a-In0.82Mg0.12Zr0.06O1.47 | ML-r2SCAN with HSE06's shift (remark: a learned potential made the glass; this method failed a lab check) | RI at 633 nm: 2.099
amorphous Co64Te23Si13 oxide | ML-r2SCAN with HSE06's shift (remark: a learned potential made the glass; this method failed a lab check) | RI at 633 nm: 1.981